Estimates, from a fitted model

# ML-estimated volume per atom [Å³]
AgScBaSe3: 25.0
Lu0.3Sc0.7FeO3 (P63cm): 11.46
Mo2.95Ti0.05N2Cl11: 26.1
Fe3Ge3S2O12: 13.21
Cu2Cr2Sr2Se4O15: 14.05
IH18Hg6P2N6Br2 (Cc, #9): 14.63
ZnSiPbS4: 22.5
GdMg2.8Te0.2: 25.5
NaS2H7C2O6: 11.27
ZnCaSi: 21.3
Mg4MnF10: 11.43
NH6.6F0.4WC3O2Cl6: 15.39
Ce2B5H9Na4O15: 10.25
SmCa2O4: 14.57
NaNi0.98Ge1.02O4: 11.64
Fe4P10PbO22: 13.62
Mo2Ni10Pr: 12.82
FeNdP2: 17.83
Fe3Ag3CSO6: 13.41
PH5Se2NO7: 10.82
ordered Zn0.25Mg0.75Te: 31.7
AgGdSO: 17.43
NiZnS: 14.37
Y3Mn3Ga2Si: 20.0